Surrogate-model predictions

tetragonal Ta2Si (101)/hexagonal Zr5Al3C (10-11) interface; ML-estimated r2SCAN+rVV10; work of separation: 4.05 J/m²
tetragonal Ti4O5 (100)/cubic BaZrO3 (100) interface; ML-estimated r2SCAN+rVV10 (remark: this method failed a lab check: work of separation); work of separation: 1.69 J/m²
hexagonal NiAs (10-10)/cubic BaSnO3 (110) interface; ML-estimated r2SCAN+rVV10 (remark: this method failed a lab check: work of separation); work of separation: 1.07 J/m²
rhombohedral NiS (11-20)/D0a TaNi3 (001) interface; ML-estimated r2SCAN+rVV10; work of separation: 2.72 J/m²
cubic ZrC (100)/cubic RbCaF3 (100) interface; ML-estimated r2SCAN+rVV10 (remark: this method failed a lab check: work of separation); work of separation: 0.67 J/m²
tetragonal ZrSiS (001)/tetragonal WB (001) interface; ML-estimated r2SCAN+rVV10; work of separation: 0.87 J/m²
Cr(110) on TiSi(110) (FeB structure); ML-estimated r2SCAN+rVV10 (remark: this method has passed no lab check, and failed one on pairs that react); work of separation: 3.57 J/m²
cubic YbHg (100)/SiO2 (001) [P41212] interface; ML-estimated r2SCAN+rVV10 (remark: this method failed a lab check: work of separation); work of separation: 2.91 J/m²
monoclinic Pd5B2 (100)/orthorhombic TlAgTe (100) interface; ML-estimated r2SCAN+rVV10 (remark: this method failed a lab check: work of separation); work of separation: 1.68 J/m²
monoclinic Ba3P14 (010)/cubic KBr (100) interface; ML-estimated r2SCAN+rVV10; work of separation: 0.2 J/m²
rhombohedral KErTe2 (0001)/cubic ZnS (111)A interface; ML-estimated r2SCAN+rVV10; work of separation: 0.31 J/m²
cubic TmMg (110)/cubic ScAuSn (110) interface; ML-estimated r2SCAN+rVV10 (remark: this method failed a lab check: work of separation); work of separation: 2.56 J/m²